Estimated by a model fitted to DFT

[ML-predicted r2SCAN+rVV10] I4/mcm Cr5B3(112) on P63mc ZnS(10-10) (remark: this method failed a lab check: work of separation): work of separation = 2.1 J/m²
[ML-predicted r2SCAN+rVV10] ScAlO3(100) covered by PdTe(10-10) (remark: this method failed a lab check: work of separation): work of separation = 0.5 J/m²
[ML-predicted r2SCAN+rVV10] Al4CO4(010) covered by TaN(10-10) [P-6m2] (remark: this method failed a lab check: work of separation): work of separation = 1.3 J/m²
[ML-predicted r2SCAN+rVV10] V3Si(100) covered by TaN(10-11) [P-62m]: work of separation = 4 J/m²
[ML-predicted r2SCAN+rVV10] Cu3TaS4(100) covered by ScS(100) (remark: this method failed a lab check: work of separation): work of separation = 1.3 J/m²
[ML-predicted r2SCAN+rVV10] V3Si(110) covered by NbB2(0001): work of separation = 5.9 J/m²
[ML-predicted r2SCAN+rVV10] RbHoSe2(10-14) covered by tetragonal PbTiO3(100): work of separation = 0.9 J/m²
[ML-predicted r2SCAN+rVV10] ZnSnP2(100) covered by Rh(100) (remark: this method failed a lab check: work of separation): work of separation = 3.3 J/m²
[ML-predicted r2SCAN+rVV10] ThNiSn(110) covered by HfRu(100) (remark: this method failed a lab check: work of separation): work of separation = 3.8 J/m²
[ML-predicted r2SCAN+rVV10] Pm-3m NbIr3(111) on P63/mmc Sr(0001): work of separation = 2.6 J/m²
[ML-predicted r2SCAN+rVV10] Pt3Ge2(001) covered by TiSi2(111) [Fddd]: work of separation = 2.3 J/m²
[ML-predicted r2SCAN+rVV10] YbHg(111) covered by Gd2BiO2(101): work of separation = 1.3 J/m²
[ML-predicted r2SCAN+rVV10] Xe(110) covered by MnO2(110): work of separation = 0.4 J/m²
[ML-predicted r2SCAN+rVV10] Al(110) covered by ZrAl3(001): work of separation = 2.2 J/m²
[ML-predicted r2SCAN+rVV10] NaTmS2(0001) covered by Al(110) (remark: this method failed a lab check: work of separation): work of separation = 0.6 J/m²
[ML-predicted r2SCAN+rVV10] I41/amd LuPO4(110) on P63/mmc AgCoO2(0001): work of separation = 0.7 J/m²
[ML-predicted r2SCAN+rVV10] Zr3GeO8(001) covered by Cu3Au(100) (remark: this method failed a lab check: work of separation): work of separation = 1.2 J/m²
[ML-predicted r2SCAN+rVV10] CaCO3(0001) covered by Sb(0001) (remark: this method failed a lab check: work of separation): work of separation = 0.2 J/m²
[ML-predicted r2SCAN+rVV10] SrZn2P2(0001) covered by Ra(100) (remark: this method failed a lab check: work of separation): work of separation = 0.9 J/m²
[ML-predicted r2SCAN+rVV10] Er(10-10) covered by PdSi(101): work of separation = 3.5 J/m²
[ML-predicted r2SCAN+rVV10] Sr(001)/LiGaO2(010) (β-NaFeO2 structure) interface (remark: this method failed a lab check: a work of adhesion's change between two substrates): work of separation = 1.6 J/m²
[ML-predicted r2SCAN+rVV10] ScB2(0001) covered by Pd2B(010): work of separation = 3.5 J/m²
[ML-predicted r2SCAN+rVV10] WS2(0001) covered by TaS2(0001) (remark: this method failed a lab check: work of separation): work of separation = 0.4 J/m²
[ML-predicted r2SCAN+rVV10] Ba2ZnN2(001) covered by Ga4GeO8(001): work of separation = 1.1 J/m²
[ML-predicted r2SCAN+rVV10] Gd3BiO3(100) covered by Mo2B(001) (remark: this method failed a lab check: work of separation): work of separation = 2.7 J/m²
[ML-predicted r2SCAN+rVV10] KH(100) covered by CuAu3(100) (remark: this method failed a lab check: work of separation): work of separation = 1.2 J/m²
[ML-predicted r2SCAN+rVV10] P4/mmm TaRu(101) on R-3m PdCoO2(0001): work of separation = 5.7 J/m²
[ML-predicted r2SCAN+rVV10] YPt3(110) covered by TiSb2(101): work of separation = 3.3 J/m²
[ML-predicted r2SCAN+rVV10] Sr3SiO(100) covered by Sc4C3(110): work of separation = 1.9 J/m²
[ML-predicted r2SCAN+rVV10] PtIn2(111) covered by TaSi2(10-10): work of separation = 2.1 J/m²
[ML-predicted r2SCAN+rVV10] KBr(100) covered by Nb3S4(11-20) (remark: this method failed a lab check: work of separation): work of separation = 0.2 J/m²
[ML-predicted r2SCAN+rVV10] TiB(001) covered by LiGa(100): work of separation = 3.1 J/m²